ML estimates (not first-principles results)

AlCd2Cu3 [P4_132]
functional: ML-r²SCAN
rigidity modulus: 56 GPa

LaNa3Cl6 [P2_1/c], (001) surface
functional: ML-r²SCAN
VBM depth below vacuum: 7.5 eV

IrSi contact to InAlP2(001)
functional: ML-r²SCAN
interfacial energy γ: 1.3 J/m²

Na3B7O12 [F-43c], at 300 K
functional: ML-r²SCAN
monoisotopic lattice thermal conductivity: 2.0 W/(m·K)

C15H12BrClN2O3 [Cc]
functional: ML-r2SCAN+rVV10
electron band mass: 8 m_0

WS2 [P63/mmc], N on S's site
functional: an ML model of the study of a defect (r2SCAN+rVV10, against HSE06's band edges)
remark: further charges may be stable
defect formation energy at mid-gap under the most favorable growth conditions: 0.9 eV

KInSe2 [I-42d], N on Se's site, in the growth that favours it most
functional: ML-r2SCAN with HSE06 band edges
remark: further charges may be stable
E_form (E_F at midgap): 3.1 eV

ThB2O5 [C2/c], neutral Th monovacancy, Th-rich
functional: ML-r²SCAN
ΔE_f: 16.5 eV

amorphous Mg69Si31 oxide
functional: ML-r2SCAN with HSE06's shift
remark: a learned potential made the glass; this method failed a lab check
estimated band gap energy by the Tauc method: 5.3 eV

PdCrNb3N2 [R-3m], (10-14) surface
functional: ML-r²SCAN
surface energy σ: 2.1 J/m²

amorphous Al54Zr25Ta21 oxide
functional: ML-r2SCAN+rVV10
remark: a learned potential made the glass
tensile modulus: 135 GPa

P-6m2 WC(11-20) on P-3m1 Er2O2Se(0001)
functional: ML-r2SCAN+rVV10
remark: this method failed a lab check
work of separation per unit area: 2.1 J/m²

amorphous La88Zr12 oxide
functional: ML-r2SCAN+rVV10
remark: a learned potential made the glass
density: 6.1 g cm⁻³

Zr6BN4 [C2/m]
functional: ML-r²SCAN
ħω_p: 3.3 eV

HfY3SrN5 [C2/m], (112) surface
functional: ML-r²SCAN
VBM depth below vacuum: 3.1 eV

InAlTe2 [P3m1], (10-15) surface, from the bulk band edges
functional: ML-HSE06
VBM depth below vacuum: 5.0 eV

Cr3WTe2S6 [P-6m2]
functional: ML-r2SCAN+rVV10
remark: without LO-TO splitting
highest Γ-point phonon frequency: 423 cm-1

amorphous Ge63Se29Ga8
functional: ML-r2SCAN with HSE06's shift
remark: a learned potential made the glass; this method failed a lab check
estimated band gap energy by the Tauc method: 0.6 eV

MgSiO3 [Fm-3m]
functional: ML-r2SCAN, quasi-harmonic to first order
r2SCAN-calculated average linear thermal expansivity at T = 300 K: 9 10⁻⁶/K

SrPd2Ag9 [P6/mmm]
functional: ML-r²SCAN
formation energy per atom: -0.1 eV atom⁻¹

Pd(111) on Al2O3(11−20) (corundum structure)
functional: ML-r2SCAN+rVV10 with HSE06 band edges
electron Schottky barrier: 3.8 eV

Fe3Y3Sb2 [I2_12_12_1], (011) surface
functional: ML-r²SCAN
surface energy σ: 1.1 J/m²

ZnBa2SbP [P2_1/m]
functional: ML-r2SCAN+rVV10
electron band mass: 0.7 m_0

cubic ScPt3(100)/orthorhombic antiperovskite Ba3GeO(010)
functional: ML-r2SCAN+rVV10 with HSE06 band edges
remark: this method failed a lab check
electron Schottky barrier: 0.8 eV